A machine-learned model estimated all of the following values to approximate the stated functional; they are not calculations or measurements. Some random noise has been added.

Estimated relaxed work of separation for a film of Cu(001) on CoSi(110) with H at 0.44 monolayer coverage at the interface (remark: not checked against measurements) (ML-estimated r²SCAN): about 2.0 J m-2.
Checked the ML-estimated r2SCAN+rVV10 relaxed work of separation (cost per unit area of detaching the film, with the impurity on the more favourable face) for Cu3Au(111) on VB(101) with B impurities at 3.0e14 cm⁻² between them (remark: this method has passed no lab check, and failed one on pairs that react) and got about 3.36 J m-2.
In this work, the relaxed work of separation (impurity left on the energetically preferred surface) for an interface holding N at an areal density of 3.5 nm^-2 between K(110) and TiSi(001) (remark: this method has passed no lab check, and failed one on pairs that react) at the ML-estimated r2SCAN+rVV10 level is 1.2 J m-2.
Checked the ML-estimated r2SCAN+rVV10 work of adhesion (energy per area to part the interface into relaxed surfaces, leaving the impurity where the energy is lower) for the interface between Nb(110) and Ta2C(01-11) containing an amount of Mn equivalent to 0.17 ML (remark: this method has passed no lab check, and failed one on pairs that react) and got 4.2 J m-2.
The entry for the Al(001)/VN(001) boundary decorated with a sheet density of 2.7e14 Cl atoms per cm² (remark: not checked against measurements) records the ML-estimated r²SCAN relaxed work of adhesion as about 0.34 J m-2.
For Nb(110) on TiN(001) with H at an areal density of 4.5 nm^-2 trapped beneath the film (remark: not checked against measurements), the interfacial work of separation (both surfaces relaxed, impurity retained by the one that binds it more strongly) expected from ML-estimated r²SCAN is 1.8 J m-2.
System: Ca(001) on Hf-ended HfB2(0001) with O at 4.3 atoms per nm² trapped beneath the film (remark: not checked against measurements); functional: ML-estimated r²SCAN; separation energy per unit area (after relaxation, impurity kept on the side that minimizes the energy): 1.8 J m-2.
In the case of an overlayer of Au(001) on W2C(101) with B at a dose of 1.1e15 cm^-2 at the buried interface (remark: not checked against measurements), the impurity-modified work of separation from ML-estimated r²SCAN is 1.3 J m-2.
The predicted relaxed work of separation (impurity left on the energetically preferred surface) for Ag(111) bonded to N-ended Ta2N(-12-11) with 13.7 atoms of N per square nanometre in between (remark: not checked against measurements), using ML-estimated r²SCAN, is 0.40 J m-2.
With ML-estimated r2SCAN+rVV10, the relaxed separation work for the Cu3Au(111)/tetragonal zirconia-structured ZrO2(101) boundary decorated with 8.8e14 atoms/cm² of Cl (remark: this method failed a lab check: a work of adhesion's change between two substrates) is 0.50 J m-2.
For reference, the ML-estimated r2SCAN+rVV10 relaxed adhesion energy (work per area to split the interface, minimized over which surface keeps the impurity) for the AgMg(110)/bixbyite-structured In2O3(110) interface with O at a coverage of 0.61 ML (remark: this method failed a lab check: a work of adhesion's change between two substrates) is 1.4 J m-2.
ML-estimated r²SCAN predicts the work of adhesion (energy per area to part the interface into relaxed surfaces, leaving the impurity where the energy is lower) for Hf-ended HfB2(0001) coated with Sb(0001), with 1.1e15 atoms/cm² of F at the boundary (remark: not checked against measurements) to be 0.3 J m-2.
We consider Pd(111) bonded to KTaO3(110) with 1.3e15 Mn atoms per square centimetre in between (remark: not checked against measurements), for which the ML-estimated r²SCAN relaxed work of adhesion is 1.5 J m-2.
For a system consisting of the W(110)/WC-ended W2C(110) interface with N at a dose of 2.5e14 cm^-2 (remark: this method has passed no lab check, and failed one on pairs that react), the ML-estimated r2SCAN+rVV10 work of separation is about 4.5 J m-2.
In the ML-estimated r²SCAN description of Cu(111) on BaO-ended BaZrO3(001) with 4.7e14 atoms/cm² of B where the two meet (remark: not checked against measurements), the relaxed separation energy per unit area is about 1.85 J m-2.
Checked the ML-estimated r2SCAN+rVV10 relaxed film-substrate work of separation for Al(111) on B-ended ZrB2(0001) with C impurities at 3.3e14 cm⁻² where the two meet (remark: this method has passed no lab check, and failed one on pairs that react) and got about 3.2 J m-2.
For the Cu(111)/Zr-ended ZrB2(0001) interface after the addition of a sheet density of 9.9e14 S atoms per cm² (remark: not checked against measurements), the work of separation at the ML-estimated r²SCAN level of theory is 1.1 J m-2.
